Machine-learning estimates, not calculations

We ran ML-r2SCAN+rVV10 on the Pd7Se2 (100)/VRh3 (110) interface and found that its work per unit area to separate the interface into two free surfaces is 3.7 J/m^2.
When the PrPt2 (110)/Cr5B3 (001) interface is calculated with ML-r2SCAN+rVV10, the work per unit area to separate the interface into two free surfaces is 4.2 J/m^2.
We ran ML-r2SCAN+rVV10 on Fm-3m Rb2S(111) on P63mc ZnO(10-10) and found that its work per unit area to separate the interface into two free surfaces is 0.7 J/m^2.
We ran ML-r2SCAN+rVV10 on Fm-3m Yb(111) on Cmcm Nb2B3(111) and found that its work per unit area to separate the interface into two free surfaces is 2.6 J/m^2.
We ran ML-r2SCAN+rVV10 on the Ag (110)/K2SnCl6 (111) interface (remark: this method failed a lab check: work of separation) and found that its work per unit area to separate the interface into two free surfaces is 0.5 J/m^2.
We ran ML-r2SCAN+rVV10 on the TiO2 (100) [P42/mnm]/Cs2HgO2 (101) interface and found that its work per unit area to separate the interface into two free surfaces is 0.3 J/m^2.
We ran ML-r2SCAN+rVV10 on the LaRh (001)/TlSbTe2 (0001) interface (remark: this method failed a lab check: work of separation) and found that its work per unit area to separate the interface into two free surfaces is 1.2 J/m^2.
We ran ML-r2SCAN+rVV10 on the Nb3Te (111)/Si (111) interface (remark: this method failed a lab check: work of separation) and found that its work per unit area to separate the interface into two free surfaces is 3.7 J/m^2.
We ran ML-r2SCAN+rVV10 on the CuGaSe2 (110)/ScF3 (110) interface and found that its work per unit area to separate the interface into two free surfaces is 0.7 J/m^2.
We ran ML-r2SCAN+rVV10 on the W5Si3 (101)/GaSb (110) interface (remark: this method failed a lab check: work of separation) and found that its work per unit area to separate the interface into two free surfaces is 2.1 J/m^2.
We ran ML-r2SCAN+rVV10 on the Rh (111)/ZrGe (001) interface and found that its work per unit area to separate the interface into two free surfaces is 3.8 J/m^2.
We ran ML-r2SCAN+rVV10 on the InBi (102)/Rb2Se (111) interface (remark: this method failed a lab check: work of separation) and found that its work per unit area to separate the interface into two free surfaces is 0.4 J/m^2.
When the AgTcO4 (112)/PbF2 (111) interface is calculated with ML-r2SCAN+rVV10, the work per unit area to separate the interface into two free surfaces is 0.4 J/m^2.
When Fm-3m SrS(100) on Pnma PbBr2(100) is calculated with ML-r2SCAN+rVV10, the work per unit area to separate the interface into two free surfaces is 0.6 J/m^2.
When Fm-3m Co(110) on P-3m1 La2O3(01-11) is calculated with ML-r2SCAN+rVV10 (remark: this method failed a lab check: work of separation), the work per unit area to separate the interface into two free surfaces is 1.2 J/m^2.
We ran ML-r2SCAN+rVV10 on the Ir3Ge7 (110)/CrSi2 (10-10) interface (remark: this method failed a lab check: work of separation) and found that its work per unit area to separate the interface into two free surfaces is 3.2 J/m^2.
When I41/amd ThSiO4(110) on Pmn21 Cu2ZnSiS4(110) is calculated with ML-r2SCAN+rVV10, the work per unit area to separate the interface into two free surfaces is 0.7 J/m^2.
When Fm-3m Cu(111) on Cc Cu2SiSe3(010) is calculated with ML-r2SCAN+rVV10 (remark: this method failed a lab check: work of separation), the work per unit area to separate the interface into two free surfaces is 1.6 J/m^2.
We ran ML-r2SCAN+rVV10 on the Ca2Si (001)/LaN (100) interface and found that its work per unit area to separate the interface into two free surfaces is 0.8 J/m^2.
When the Cr2AlC (0001)/BiI3 (01-12) interface is calculated with ML-r2SCAN+rVV10 (remark: this method failed a lab check: work of separation), the work per unit area to separate the interface into two free surfaces is 2.1 J/m^2.
We ran ML-r2SCAN+rVV10 on the Ni3Sn4 (001)/KMgF3 (100) interface (remark: this method failed a lab check: work of separation) and found that its work per unit area to separate the interface into two free surfaces is 0.4 J/m^2.
We ran ML-r2SCAN+rVV10 on the AcH2 (110)/GaAs (110) interface (remark: this method failed a lab check: work of separation) and found that its work per unit area to separate the interface into two free surfaces is 1.4 J/m^2.
We ran ML-r2SCAN+rVV10 on Pm-3m NdCd(110) on R-3m Sr3V2O8(0001) (remark: this method failed a lab check: work of separation) and found that its work per unit area to separate the interface into two free surfaces is 1 J/m^2.
We ran ML-r2SCAN+rVV10 on the YNi2 (110)/Sr3SnO (110) interface and found that its work per unit area to separate the interface into two free surfaces is 2 J/m^2.
When Pnma GeSe(100) on P63/mmc BaAgP(0001) is calculated with ML-r2SCAN+rVV10, the work per unit area to separate the interface into two free surfaces is 0.7 J/m^2.
When the Nd (0001)/AlN (11-20) interface is calculated with ML-r2SCAN+rVV10 (remark: this method failed a lab check: work of separation), the work per unit area to separate the interface into two free surfaces is 1.9 J/m^2.
When P-3m1 PdTe2(0001) on P42/mnm MoO2(100) is calculated with ML-r2SCAN+rVV10, the work per unit area to separate the interface into two free surfaces is 0.4 J/m^2.
We ran ML-r2SCAN+rVV10 on the Zr2InN (10-10)/Cu3Au (110) interface and found that its work per unit area to separate the interface into two free surfaces is 2 J/m^2.
We ran ML-r2SCAN+rVV10 on the HoTl (111)/V5Si3 (101) interface and found that its work per unit area to separate the interface into two free surfaces is 3.1 J/m^2.
We ran ML-r2SCAN+rVV10 on the Bi2Ru2O7 (111)/AuSn (0001) interface and found that its work per unit area to separate the interface into two free surfaces is 1.4 J/m^2.
When Fm-3m Co(110) on Pm-3m AuZn(111) is calculated with ML-r2SCAN+rVV10, the work per unit area to separate the interface into two free surfaces is 3.4 J/m^2.
When the CoPt (001)/MgAl2O4 (100) interface is calculated with ML-r2SCAN+rVV10 (remark: this method failed a lab check: work of separation), the work per unit area to separate the interface into two free surfaces is 2.1 J/m^2.